Machine-learning estimates, not calculations

Ge, substitutional carbon adjacent to substitutional antimony | ML-estimated DFT-HSE06 (remark: shallow levels aren't counted) | acceptor ionization energy (0/−1): 0.67 eV